Surrogate-model predictions

| crystal | method | remark | ideal work of separation [J/m2] |
|---|---|---|---|
| Fd-3m LaPt2(110) on Fd-3m MgSc2S4(110) | surrogate r2SCAN+rVV10 | this method failed a lab check: work of separation | 2 |
| ditantalum silicide (112)/AuSn(0001) | surrogate r2SCAN+rVV10 | - | 3.16 |
| Ce(001) on CaO(110) (rock salt structure) | surrogate r2SCAN+rVV10 | this method failed a lab check: a work of adhesion's change between two substrates | 1.67 |
| indium phosphide (110)/lithium telluride (110) | surrogate r2SCAN+rVV10 | - | 0.46 |
| cadmium(10-10)/PZT 50/50 (100) [perovskite (110)] | surrogate r2SCAN+rVV10 | this method failed a lab check: work of separation | 0.71 |
| TaRu(101)/tungsten carbide (10-10) | surrogate r2SCAN+rVV10 | - | 5.19 |
| molybdenum disilicide (001)/lead tetrafluoride (001) | surrogate r2SCAN+rVV10 | this method failed a lab check: work of separation | 3.38 |
| chrome carbide (101)/erbium antimonide (100) | surrogate r2SCAN+rVV10 | - | 2.44 |
| rubidium chloride (110)/silicon carbide (110) (F-43m) | surrogate r2SCAN+rVV10 | - | 0.63 |
| platinum(001) deposited on yttrium disilicate (111) | surrogate r2SCAN+rVV10 | this method failed a lab check: a work of adhesion's change between two substrates | 1.04 |
| Nb₃Al₂C(100)/GeAsSe(001) | surrogate r2SCAN+rVV10 | this method failed a lab check: work of separation | 1.67 |
| Fm-3m Ag(111) on P63mc Ru7B3(10-10) | surrogate r2SCAN+rVV10 | - | 2.76 |